README: all listed values are machine-learned estimates of what the stated method would give and should not be cited as calculations or measurements. Some random noise has been added.

When the complex formed when interstitial Sc joins a complex of one vacancy and two Be on adjoining lattice sites in diamond cubic Si (Fd-3m) is treated with surrogate HSE, the interstitial trapping energy (energy before capture minus energy after, neutral charge states throughout) is 3.9 eV.
Density functional theory with surrogate r²SCAN puts the segregation energy (energy change on moving the dopant from inside the semiconductor to its most stable interface site) for a substitutional Be atom at the interface between HfOs and Si (110) (remark: an idealized interface) at -2.0 eV.
With surrogate r²SCAN, the solute segregation energy (energy with the dopant at its preferred interface site less that with it in the semiconductor) for the Cr interstitial at the junction of GdSi2 and Si (001) (remark: an idealized interface) is -1.8 eV.
According to surrogate r²SCAN, the relaxed separation work (lower of the values for leaving the impurity on the film or on the substrate) for Ti-terminated Ti5Si3 (10-11) covered first with an amount of H equivalent to 0.88 ML and then with Ag (111) (remark: not checked against measurements) equals 1.12 J m-2.
For a system consisting of As on O's site next to Cl on O's site in ZrSiO4 (I41/amd), the surrogate HSE complex binding energy (neutral pair from neutral constituents, isolated defects minus complex) is 3.57 eV.
Note that the surrogate HSE trapping energy (energy released when the neutral cluster binds one more neutral interstitial) for the Nb interstitial added to a monovacancy with four Mg substituted in its first shell in diamond-cubic Ge (Fd-3m, #227) is 2.5 eV.
With surrogate HSE, the binding energy (neutral pair from neutral constituents, isolated defects minus complex) for interstitial Hf next to interstitial Ru in diamond cubic Si (Fd-3m) is 0.97 eV.
For the pairing energy (> 0 is attractive) for neutral defects for the tungsten-phosphorus pair (W<sub>i</sub>–P<sub>Ti</sub>) in rutile titanium dioxide, the surrogate HSE value is about 1.3 eV.
The surrogate HSE value of the complex binding energy (energy released on pairing) for neutral pair from neutral constituents for Fe on Si's site next to Sc on Si's site in diamond cubic Si (Fd-3m) is about 1.7 eV.
Here the segregation energy (energy change on moving the dopant from inside the semiconductor to its most stable interface site) for the As-on-Si substitution in the interfacial region of a-Ca0.8Ge0.2O1.2/SiGe (001) (remark: an idealized interface; a learned potential made the glass) is given by surrogate r²SCAN as about -0.5 eV.
Property: pairing energy for neutral defects (isolated defects minus complex); system: a defect pair of the copper interstitial and the zirconium interstitial (Cuᵢ–Zrᵢ) in ceria (cerium dioxide) (Fm-3m, no. 225); surrogate HSE value: about 0.53 eV.
Within the surrogate HSE approximation, the binding energy (positive if they attract) (between neutral defects) for Se on O's site next to interstitial Zn in cubic Y2O3 (Ia-3) takes the value about 0.8 eV.
With surrogate r2SCAN+rVV10, the relaxed work of separation (cost per unit area of detaching the film, with the impurity on the more favourable face) for Ta (110) on tetragonal zirconia-type ZrO2 (101) with 10.3 atoms/nm² of C where the two meet (remark: this method failed a lab check: a work of adhesion's change between two substrates) is 0.3 J m-2.
What does surrogate r²SCAN give for the interface segregation energy (referenced to the dopant inside the semiconductor, negative if the best interface site attracts it) of the Pt interstitial at the plane of contact between NiSi2 and Si (110) (remark: an idealized interface)? about -1.63 eV.
